Machine-learning estimates, not calculations

ML-estimated r²SCAN+rVV10 run on RbLaO₂ (10-14) covered by MgAu (100) (remark: this method failed a lab check: work of separation) finished: work of separation W_sep = 0.72 J/m^2
ML-estimated r²SCAN+rVV10 run on RbSmSe₂ (10-14) covered by RbNdS₂ (10-14) finished: work of separation W_sep = 0.89 J/m^2
ML-estimated r²SCAN+rVV10 run on P6/mmm YCo5(0001) on P63/mmc Ta3AlC2(0001) finished: work of separation W_sep = 5.03 J/m^2
ML-estimated r²SCAN+rVV10 run on NaBr (110) covered by InGaO₃ (11-20) finished: work of separation W_sep = 0.77 J/m^2